Estimated by a model fitted to DFT

| Formula | Functional | Remark | Ideal work of separation (W<sub>sep</sub>) [J/m2] |
|---|---|---|---|
| RhSi(110) (P2<sub>1</sub>3) on Tc(0001) (P6<sub>3</sub>/mmc) | ML-estimated r2SCAN+rVV10 | - | 4 |
| Pb(110) (Fm-3m) on AlF<sub>3</sub>(01-12) (R-3c) | ML-estimated r2SCAN+rVV10 | this method failed a lab check: work of separation | 0.3 |